Surrogate-model predictions for real and hypothetical materials:

ML-r²SCAN+rVV10, from the Fermi surface run on IrAs2 (space group P-3m1) finished: average plasma frequency = 4.91 eV